Al<sub>2</sub>O<sub>2</sub>PtRuZr<sub>3</sub> in No. 160 was studied in ML-r²SCAN, where its v<sub>F</sub>,rms equals 3.20 ×10⁵ m/s.
Ag<sub>2</sub>BaGa<sub>5</sub> in No. 71 was studied in ML-r²SCAN, where its v<sub>F</sub>,rms equals 8.1 ×10⁵ m/s.
As<sub>11</sub>Ba<sub>10</sub>P<sub>3</sub>Sn<sub>3</sub> in No. 55 was studied in ML-r²SCAN+rVV10, where its highest phonon frequency ω<sub>max</sub> equals 354 cm⁻¹.
AgInTi<sub>4</sub> in No. 65 was studied in ML-r²SCAN, where its Im ε<sub>inter</sub> at ħω = 0.5 eV equals 44.4.
Within ML-r²SCAN + spin-orbit coupling, DyInS<sub>3</sub>Se<sub>2</sub>Sn<sub>2</sub> in No. 1 is found to have a spin-splitting coefficient α for conduction electrons of 0.2976 eV Å.
AgGeO<sub>5</sub>V in No. 15 was studied in ML-r²SCAN, where its r2SCAN band gap without spin-orbit coupling equals 1.18 eV.
Within ML-r²SCAN, Sr3In4PRu2Pt in P4/mmm is found to have an ω<sub>p</sub>,min of 2.70 eV.
Cs<sub>4</sub>MnO<sub>4</sub> in No. 2 was studied in ML-r²SCAN shifted to the HSE06 gap, where its threshold energy for direct absorption of 1 per micrometer equals 2.12 eV.